Calculated results with some random noise added

zinc-blende CdTe (F-43m), vacant tellurium site beside phosphorus in place of one tellurium atom by approximate HSE06 → fixed-charge binding energy for P_Te(-1) + v_Te(+2) → P_Te–v_Te(+1) 0.46 eV
4H-SiC, substitutional Al on the Si sublattice next to As on the Si site by approximate HSE06 → binding energy, neutral complex from neutral partners 3.59 eV
monoclinic ZrO2 (P21/c), C replacing an O atom next to Cl in place of one O atom by approximate HSE06 (remark: a level of C_O–Cl_O may be missing) → complex binding energy for total charge -2 0.22 eV
α-Al2O3 (R-3c), complex of calcium at an aluminum site and fluorine on the oxygen site by approximate HSE06 → binding energy, neutral complex from neutral partners 8.05 eV
cuprite Cu2O, interstitial H next to interstitial H by approximate HSE06 → defect-pair binding energy for H_i(0) + H_i(+1) → H_i–H_i(+1) 0.73 eV
β-Si3N4, Mg replacing a Si atom beside Mg substituting for Si by approximate HSE06 (remark: the host may rearrange around Mg_Si–Mg_Si(-1)) → energy lowering upon pairing, Mg_Si(-1) + Mg_Si(0) → Mg_Si–Mg_Si(-1) 1.63 eV
bixbyite In2O3, interstitial F atom immediately neighbouring Sn occupying one In site by approximate HSE06 (remark: F_i can rearrange into a lower defect) → equilibrium binding energy at the conduction band's bottom 0.37 eV
zinc-blende InP, complex of the In vacancy and Se at a site normally held by P at nearest-neighbour separation by approximate HSE06 (remark: Se_P–v_In(+1) can rearrange into a lower defect; Se_P–v_In can rearrange into a lower defect; v_In(0) can rearrange into a lower defect; the host may rearrange around v_In(0); v_In can rearrange into a lower defect) → binding energy when E_F lies at the valence band's top 0.1 eV